These calculated values have been blurred a little, so none is exact

A Ta dopant on a Hf site paired with a Sr dopant on a Hf site in HfZrO₄ (Pc) (modeled as an ordered alloy) was studied in approximate HSE06 (remark: some electrons of Sr_Hf–Ta_Hf(-5) may be the host's own; Sr_Hf–Ta_Hf(-5) may not be converged), where its (5-/3-) defect level below the bottom of the conduction band equals -0.49 eV.